Estimates, from a fitted model

For each compound: ML-estimated Debye characteristic temperature [K]; ML-estimated Young's modulus [GPa]; ML-estimated energy of formation [eV/at.]
NdZnPbO4: 336 120 -2.23
TeAu0.9Sb0.1I: 123 26 -0.11
PbVSe2: 172 61 -0.70
C13I6ClO2F: 155 14 0.05
Ge5Rh3V2: 343 190 -0.45
Li3GaFe3N4: 537 170 -0.54
tetragonal SmGe4Rh4 [P42/nmc, No. 137]: 349 180 -0.73
LaO2C2: 351 90 -1.94
Pd2Ga3: 303 130 -0.62
RbCoSnS4: 209 34 -0.79
C6NiY2: 515 170 -0.26
Li2Sb2Pt2O: 224 80 -0.96
rhodium monosulfide (RhS): 405 170 -0.47
CuSn5Pb3: 143 40 -0.02
chromium dinitride (CrN2): 1003 602 -0.38
SiBiSe3: 189 41 -0.44
CuTbGe3: 299 120 -0.50
AgInZn2Se4: 219 56 -0.64
Ni6As5Se: 323 140 -0.33
AgNi4Lu: 323 170 -0.29
TiV2C: 601 270 -0.54
orthorhombic Pd6In5Sm3 [Pmmn, No. 59]: 206 90 -0.81
H10N8O25: 274 20 -0.46
SrMgZn2As4Cu2: 277 90 -0.53
Al1.23Co0.77: 593 220 -0.46
NCl5: 162 11 0.12
CuIr2Te3.85Se0.15: 163 67 -0.28
Hf1.8Ni2Sn1.2: 315 190 -0.61
Y2.43Co2Sn0.57: 272 90 -0.38
Mg3SiCo2: 453 140 -0.26
MnSi2Rh3: 389 220 -0.74
Pt2C3: 322 190 0.31